Learned estimates of DFT results (not simulated directly).

CdBiI$_2$ (P$\bar{3}$m1) by ML-r2SCAN+rVV10 -> bulk modulus 18.5 GPa
tetragonal TiAl$_3$(001) deposited on cubic KMgF$_3$(100) by ML-r2SCAN+rVV10 (remark: this method failed a lab check) -> work of separation 0.69 J/m²
amorphous As$_{30}$Sn$_7$Te$_{63}$ by ML-r2SCAN+rVV10 (remark: a learned potential made the glass) -> Young's modulus 20.5 GPa
WSe$_2$ monolayer in contact with Ag(110) by ML-r2SCAN+rVV10 -> unrelaxed work of separation 0.69 J/m²
Fe$_4$MgCaO$_8$ (P2$_1$/m) by ML-HSE06 -> static permittivity 18.4
Ag$_2$CaS$_2$ (P$\bar{3}$m1) by ML-r2SCAN+rVV10 -> bulk modulus 70 GPa
amorphous Hf$_{0.66}$Y$_{0.29}$Si$_{0.05}$O$_{1.855}$ by ML-r2SCAN+rVV10 (remark: a learned potential made the glass) -> density 7.97 g/cm³
monoclinic NdS$_2$(100) deposited on hexagonal BN(0001) by ML-r2SCAN+rVV10 (remark: this method failed a lab check) -> work of separation 0.29 J/m²
amorphous Zr50Ta44P6 oxide by ML-r2SCAN (remark: a learned potential made the glass) -> static dielectric constant 19.5
AlInPtPd$_3$ (Pmn2$_1$) by ML-r2SCAN -> bulk modulus 168 GPa
ZrTeSeS (P2$_1$/m) by ML-r2SCAN+rVV10 -> shear modulus 22.1 GPa
(100) Ti$_2$Y$_4$O$_7$S$_3$ surface (Cmmm), from the bulk band edges by ML-HSE06 -> ionization potential 6.17 eV
ScC (Fm-3m) by ML-r2SCAN, quasi-harmonic to first order -> mean linear thermal expansion at 300 K by r2SCAN 7.7 10⁻⁶/K
Ba3TiN3H (Cmcm) by ML-HSE06 -> estimated band gap 2.16 eV
BaAc2In2O7 (P42/mnm), O vacancy by ML-HSE06 (remark: further charges may be stable) -> transition level above valence band (+1/0) 2.87 eV
GeBr$_2$ (germanium dibromide) (P2$_1$/c) by ML-r2SCAN+rVV10 -> hole mass 1.70 m_e
Sn$_3$Cu$_3$Nb$_4$O$_{12}$ (P222$_1$) by ML-r2SCAN+rVV10 -> bulk modulus 83 GPa
amorphous TaSrO$_x$N$_y$ (Ta:Sr = 60:40, O:N = 62:38) by ML-r2SCAN (remark: a learned potential made the glass) -> formation energy -2.30 eV/atom
SiO2 (P21/c), (001) surface by ML-r2SCAN+rVV10 -> surface energy 1.72 J/m²
Ru$_2$P$_2$S (Cm) by ML-r2SCAN+rVV10 -> energy of formation -0.59 eV per atom
WTaCuO$_7$ (P1) by ML-r2SCAN+rVV10 -> mean electron mass 3.6 electron masses
Sr3LaH9 (P4/mmm), Na on Sr's site by an ML model of the study of a defect (r2SCAN, against HSE06's band edges, with one trapped carrier's self-interaction removed) (remark: further charges may be stable) -> defect's formation energy in mid-gap, under the growth that favours it 1.35 eV
Al$_2$Mg$_2$O$_5$ (P2/m) by ML-r2SCAN+U+rVV10 -> bulk modulus 158 GPa
(201) ZrSc$_3$N$_4$ surface (Cmmm) by ML-RPBE -> adsorption energy of N by RPBE 1.25 eV